| Crystal | Symmetry | Theory | Remark | Top optical phonon [cm⁻¹] |
|---|---|---|---|---|
| ScAsTe3 | R-3 | ML-r²SCAN+rVV10 | without LO-TO splitting | 250 |